These calculated values have been blurred a little, so none is exact.

Property: band offset VBM(Al0.1875Ga0.8125As0.25Sb0.75) − VBM(In0.75Ga0.25As); system: Al0.1875Ga0.8125As0.25Sb0.75/In0.75Ga0.25As on InP(001); approximate HSE06 + spin-orbit coupling value: 0.42 eV.
The band offset VBM(In0.4375Ga0.5625As0.1875P0.8125) − VBM(In0.125Al0.5Ga0.375As) for In0.4375Ga0.5625As0.1875P0.8125/In0.125Al0.5Ga0.375As on GaAs(001), according to approximate HSE06 + spin-orbit coupling, is -0.23 eV.
For the junction between GaAs1−xSbx (x = 0.75) and AlAs1−xSbx (x = 0.4375) grown on InP(001), the band offset VBM(GaAs0.25Sb0.75) − VBM(AlAs0.5625Sb0.4375) expected from approximate HSE06 + spin-orbit coupling is 0.9 eV.
Here the band offset VBM(β-In0.25Ga1.75O3) − VBM(β-AlIn0.5Ga0.5O3) for the junction between β-(InxGa1−x)2O3 (x = 0.125) and β-AlInxGa1−xO3 (x = 0.5) grown on β-In0.25Ga1.75O3(−201) (remark: this method failed a lab check: barrier for holes) is given by approximate dielectric-dependent hybrid + spin-orbit coupling as about 0.13 eV.
